{"compound": "amorphous SiO2–HfO2 dielectric stack incorporating a layer of Ho–Y–O with cation fractions of 75% Ho and 25% Y", "method": "ML-r²SCAN", "remark": "a learned potential made the glass; this method failed a lab check; the HfO2 is largely crystalline", "threshold shift [V]": -0.352}
{"compound": "amorphous SiO2–HfO2 dielectric stack incorporating a layer of Dy–Mo–O with cation fractions of 50% Dy and 50% Mo", "method": "ML-r²SCAN", "remark": "a learned potential made the glass; this method failed a lab check; the HfO2 is largely crystalline", "threshold shift [V]": -0.237}
{"compound": "amorphous SiO2/HfO2 with an oxide layer of Mo", "method": "ML-r²SCAN", "remark": "a learned potential made the glass; this method failed a lab check; the HfO2 is largely crystalline", "threshold shift [V]": -0.245}
{"compound": "amorphous SiO2/HfO2 with an oxide layer of P, at 10.9×10¹⁴ cations/cm²", "method": "ML-r²SCAN", "remark": "a learned potential made the glass; this method failed a lab check; the HfO2 is largely crystalline", "threshold shift [V]": -0.478}